Properties predicted by machine learning (not calculations).

crystal	space group	theory	T_D derived from the average phonon frequency [K]
hexagonal O3FeAl9Si5	P-62m, No. 189	ML-DFT (r2SCAN)	570
tetragonal CdMgS2	P-4m2, No. 115	ML-r2SCAN+rVV10	406
Ra2Ba2O(O2)3	Cmmm	ML-DFT (r2SCAN)	446
hexagonal CoCdSi	P6/mmm, No. 191	ML-DFT (r2SCAN)	389
rhombohedral Rh2Zr7S4	R-3m, No. 166	ML-r2SCAN+rVV10	364
monoclinic V2Al3Sc6O16	P2_1, No. 4	ML-DFT (r2SCAN)	774
monoclinic SrBSbO5	C2/c, No. 15	ML-r2SCAN+U	882
monoclinic Bi2Te2S	P2_1/m, No. 11	ML-r2SCAN+rVV10	189
tetragonal RuZrHf15C7	P4_2/mmc, No. 131	ML-DFT (r2SCAN)	462
alpha-CrPO4	-	ML-r2SCAN+U	1002
orthorhombic NaKTeS2	Cmc2_1, No. 36	ML-r2SCAN+rVV10	279
Hg3SbS4Br	P63mc	ML-DFT (r2SCAN)	283
monoclinic BiSe2	C2/m, No. 12	ML-r2SCAN+rVV10	214
YCuSeO	P-1	ML-DFT (r2SCAN)	398
orthorhombic VO	Imm2, No. 44	ML-DFT (r2SCAN)	682
monoclinic W2InLiO8	C2/c, No. 15	ML-DFT (r2SCAN)	744
orthorhombic MgCu2SiTe4	Pmn2_1, No. 31	ML-DFT (r2SCAN)	294
CrCa	P213	ML-DFT (r2SCAN)	285
rhombohedral HfAs2O7	R-3m, No. 166	ML-DFT (r2SCAN)	785
hexagonal HgSrOSe	P6_3mc, No. 186	ML-DFT (r2SCAN)	324
NiO2P2	R-3m	ML-r2SCAN+rVV10	704
monoclinic LiZrInGe2Pd2	Pm, No. 6	ML-DFT (r2SCAN)	319
rhombohedral IrNiF6	R-3, No. 148	ML-r2SCAN+U	574
rhombohedral RhAg2KF6	R-3, No. 148	ML-DFT (r2SCAN)	427